Surrogate-model predictions

estimated r2SCAN predicts that P migration by the vacancy mechanism in NiSi2 (space group Fm-3m) (fluorite-type, on Ni's site, paired with a vacancy of Ni) has a long-range migration barrier of 2.67 eV.
estimated HSE06 predicts that Ru migration by the interstitial mechanism in YOF (space group R-3m) (rhombohedral, charge +1) has a rate-limiting migration barrier of 2 eV.
ML-estimated r2SCAN predicts that As(i) with charge +1 in InGaZnO4 (ordered crystalline) has a rate-limiting migration barrier of 0.82 eV.
surrogate r2SCAN predicts that Ta_Ca–V_Ca pair, q = +1 in fluorite CaF2 has a migration barrier of 2.94 eV.
ML-predicted HSE06 gives mobile interstitial As in the -1 charge state in Ga2O3 (space group C2/m) (β-phase) a kinetic barrier to long-range diffusion of 0.53 eV.
ML-estimated r2SCAN predicts that W in interstitial configuration [+2] in zinc-blende ZnTe has a rate-limiting migration barrier of 1.25 eV.
surrogate HSE06 gives S_i^0 in zinc-blende AlAs a migration enthalpy of 1.14 eV.
surrogate r2SCAN predicts that interstitial N atoms in charge state -3 in rhombohedral LaAlO3 has a migration barrier of 1.7 eV.